Output of a DFT surrogate for possibly hypothetical materials (not calculations):

Calculations on the (10-12) surface of Y3Ni2B6 (P63/mcm) with ML-r²SCAN yield a surface energy σ of 1.8 J/m^2. Calculations on a (10-12)-oriented Na2LiCl3 surface (P-3m1, No. 164) with ML-r2SCAN+rVV10 yield a surface energy σ of 0.3 J/m^2. With ML-r2SCAN+rVV10, we obtain for the (110) surface of TcSOF7 (Pnma) a surface energy σ of 0.2 J/m^2. Calculations on the (03-1) surface of Ru2Ni13 (P-1) with ML-r²SCAN yield a surface energy σ of 2.2 J/m^2. Calculations on a (132)-oriented TiGaGe surface (Fdd2, No. 43) with ML-r²SCAN yield a surface energy σ of 1.4 J/m^2. With ML-r²SCAN, we obtain for the (001) surface of ScW2Si2N (P4/mmm) a surface energy σ of 1.3 J/m^2. With ML-r²SCAN, we obtain for a (10-11)-oriented GaAlSeS2 surface (P3c1, No. 158) a surface energy σ of 0.5 J/m^2. Calculations on a (100)-oriented SiSe2 surface (Ibam, No. 72) with ML-r²SCAN yield a surface energy σ of 0.0 J/m^2.